{"formula": "two-layer tantalum", "xc": "ML-r2SCAN+rVV10", "remark": "this method failed a lab check", "work of separation [J/m²]": 0.40}
{"formula": "double-layer PbTa2Se4", "xc": "ML-r2SCAN+rVV10", "remark": "this method failed a lab check", "work of separation [J/m²]": 0.38}
{"formula": "double-layer AgCN2H3", "xc": "ML-r2SCAN+rVV10", "remark": "this method failed a lab check", "work of separation [J/m²]": 0.36}
{"formula": "bilayer LaS3", "xc": "ML-r2SCAN+rVV10", "remark": "this method failed a lab check", "work of separation [J/m²]": 0.30}
{"formula": "double-layer Ni3Te4", "xc": "ML-r2SCAN+rVV10", "remark": "this method failed a lab check", "work of separation [J/m²]": 0.60}
{"formula": "double-layer Nb2PtS6", "xc": "ML-r2SCAN+rVV10", "remark": "this method failed a lab check", "work of separation [J/m²]": 0.35}
{"formula": "double-layer As2SeS2", "xc": "ML-r2SCAN+rVV10", "remark": "this method failed a lab check", "work of separation [J/m²]": 0.29}
{"formula": "double-layer VCl3", "xc": "ML-r2SCAN+rVV10", "remark": "this method failed a lab check", "work of separation [J/m²]": 0.20}
{"formula": "bilayer LaPSe3", "xc": "ML-r2SCAN+rVV10", "remark": "this method failed a lab check", "work of separation [J/m²]": 0.28}
{"formula": "double-layer NbS3", "xc": "ML-r2SCAN+rVV10", "remark": "this method failed a lab check", "work of separation [J/m²]": 0.34}
{"formula": "double-layer Nb3S8", "xc": "ML-r2SCAN+rVV10", "remark": "this method failed a lab check", "work of separation [J/m²]": 0.34}
{"formula": "double-layer MnSe2", "xc": "ML-r2SCAN+rVV10", "remark": "this method failed a lab check", "work of separation [J/m²]": 0.32}
{"formula": "double-layer LaTe2S", "xc": "ML-r2SCAN+rVV10", "remark": "this method failed a lab check", "work of separation [J/m²]": 0.38}
{"formula": "bilayer ThTeS", "xc": "ML-r2SCAN+rVV10", "remark": "this method failed a lab check", "work of separation [J/m²]": 0.31}
{"formula": "double-layer CuNi6N6H4O2", "xc": "ML-r2SCAN+rVV10", "remark": "this method failed a lab check", "work of separation [J/m²]": 0.50}
{"formula": "double-layer VOCl2", "xc": "ML-r2SCAN+rVV10", "remark": "this method failed a lab check", "work of separation [J/m²]": 0.21}
{"formula": "bilayer HfTiTe4", "xc": "ML-r2SCAN+rVV10", "remark": "this method failed a lab check", "work of separation [J/m²]": 0.34}
{"formula": "two-layer 1T-Nb2CSe2", "xc": "ML-r2SCAN+rVV10", "remark": "this method failed a lab check", "work of separation [J/m²]": 0.39}
{"formula": "double-layer NbOCl2", "xc": "ML-r2SCAN+rVV10", "remark": "this method failed a lab check", "work of separation [J/m²]": 0.22}
{"formula": "double-layer SrB2Se6", "xc": "ML-r2SCAN+rVV10", "remark": "this method failed a lab check", "work of separation [J/m²]": 0.35}
{"formula": "bilayer NpS3", "xc": "ML-r2SCAN+rVV10", "remark": "this method failed a lab check", "work of separation [J/m²]": 0.30}
{"formula": "double-layer Hf2PTe2", "xc": "ML-r2SCAN+rVV10", "remark": "this method failed a lab check", "work of separation [J/m²]": 0.36}
{"formula": "double-layer In2Se5", "xc": "ML-r2SCAN+rVV10", "remark": "this method failed a lab check", "work of separation [J/m²]": 0.32}
{"formula": "bilayer CrCu2S4", "xc": "ML-r2SCAN+rVV10", "remark": "this method failed a lab check", "work of separation [J/m²]": 0.32}
{"formula": "double-layer CrCuAs2Te6", "xc": "ML-r2SCAN+rVV10", "remark": "this method failed a lab check", "work of separation [J/m²]": 0.35}
{"formula": "double-layer SnCPH3O3", "xc": "ML-r2SCAN+rVV10", "remark": "this method failed a lab check", "work of separation [J/m²]": 0.21}
{"formula": "double-layer RhS2", "xc": "ML-r2SCAN+rVV10", "remark": "this method failed a lab check", "work of separation [J/m²]": 0.61}
{"formula": "bilayer HfTe3", "xc": "ML-r2SCAN+rVV10", "remark": "this method failed a lab check", "work of separation [J/m²]": 0.38}
{"formula": "double-layer LuHCl", "xc": "ML-r2SCAN+rVV10", "remark": "this method failed a lab check", "work of separation [J/m²]": 0.24}
{"formula": "double-layer AlTe3", "xc": "ML-r2SCAN+rVV10", "remark": "this method failed a lab check", "work of separation [J/m²]": 0.29}